tetragonal MoO2(100)/Sr4As2O(001) Schottky contact by ML-r²SCAN+rVV10 with HSE06 band edges (remark: this method failed a lab check) -> n-type SBH 1.54 eV
Li(100)/SiO2(001) [P4_12_12] Schottky contact by ML-r²SCAN+rVV10 with HSE06 band edges (remark: this method failed a lab check) -> n-type SBH 1.68 eV
Pnma Cr3C2(001) on Cm B4C(010) by ML-r²SCAN+rVV10 with HSE06 band edges (remark: this method failed a lab check) -> n-type SBH 2.31 eV
Ta2B(001)/CuScS2(11-20) Schottky contact by ML-r²SCAN+rVV10 with HSE06 band edges (remark: this method failed a lab check) -> n-type SBH 0.47 eV
I4/mmm Pt2Si(112) on I4/mmm Sr2TiO4(001), fit 2 by ML-r²SCAN+rVV10 with HSE06 band edges (remark: this method failed a lab check) -> n-type SBH 0.83 eV
P-3m1 TiSe2(0001) on Pnna GeAsSe(001) by ML-r²SCAN+rVV10 with HSE06 band edges (remark: this method failed a lab check) -> n-type SBH 1.56 eV
NiSi(001)/Bi2TeO5(100) Schottky contact by ML-r²SCAN+rVV10 with HSE06 band edges (remark: this method failed a lab check) -> n-type SBH 0.60 eV
Ti3Se4(10-10)/SrSnO3(010) Schottky contact by ML-r²SCAN+rVV10 with HSE06 band edges (remark: this method failed a lab check) -> n-type SBH -0.05 eV
Ta2GaC(0001)/K3Sb(10-10) Schottky contact, coincidence cell 2 by ML-r²SCAN+rVV10 with HSE06 band edges (remark: this method failed a lab check) -> n-type SBH 0.03 eV
NiSi(001)/AlPO4(10-10) Schottky contact by ML-r²SCAN+rVV10 with HSE06 band edges (remark: this method failed a lab check) -> n-type SBH 1.09 eV
Mo3Ga(110)/Nb2O5(001) Schottky contact by ML-r²SCAN+rVV10 with HSE06 band edges (remark: this method failed a lab check) -> n-type SBH 0.37 eV
Cr2AlC(0001)/ZnAs(100) Schottky contact by ML-r²SCAN+rVV10 with HSE06 band edges (remark: this method failed a lab check) -> n-type SBH 0.78 eV
NbSb2(20-1)/AlP(110) Schottky contact by ML-r²SCAN+rVV10 with HSE06 band edges (remark: this method failed a lab check) -> n-type SBH 0.76 eV
Pm-3n Mo3Si(110) on Cm B4C(010) by ML-r²SCAN+rVV10 with HSE06 band edges (remark: this method failed a lab check) -> n-type SBH 2.26 eV
V2C(010)/BaNiO3(11-20) Schottky contact by ML-r²SCAN+rVV10 with HSE06 band edges (remark: this method failed a lab check) -> n-type SBH 0.44 eV
Ta2Si(101)/Cu2CdSnTe4(001) Schottky contact by ML-r²SCAN+rVV10 with HSE06 band edges (remark: this method failed a lab check) -> n-type SBH 0.31 eV
Pm-3n V3Ge(100) on I4/mcm Ba3SiO5(001) by ML-r²SCAN+rVV10 with HSE06 band edges (remark: this method failed a lab check) -> n-type SBH 2.14 eV
Ag(100)/Ag2GeO3(011) Schottky contact by ML-r²SCAN+rVV10 with HSE06 band edges (remark: this method failed a lab check) -> n-type SBH 0.14 eV
PdAs2(100)/PtGeSe(010) Schottky contact by ML-r²SCAN+rVV10 with HSE06 band edges (remark: this method failed a lab check) -> n-type SBH 0.34 eV
LaB6(111)/MgPSe3(0001) Schottky contact by ML-r²SCAN+rVV10 with HSE06 band edges (remark: this method failed a lab check) -> n-type SBH 0.54 eV
V3Sb(100)/Ca4P2O(001) Schottky contact, coincidence cell 2 by ML-r²SCAN+rVV10 with HSE06 band edges (remark: this method failed a lab check) -> n-type SBH 0.43 eV
Cr2AlC(0001)/NdOBr(001) Schottky contact by ML-r²SCAN+rVV10 with HSE06 band edges (remark: this method failed a lab check; 4f levels left out) -> n-type SBH 1.48 eV
Ti2AlN(0001)/Y2Si2O7(010) Schottky contact by ML-r²SCAN+rVV10 with HSE06 band edges (remark: this method failed a lab check) -> n-type SBH 1.66 eV
Pt(110)/TiCoSb(110) Schottky contact by ML-r²SCAN+rVV10 with HSE06 band edges (remark: this method failed a lab check) -> n-type SBH 0.68 eV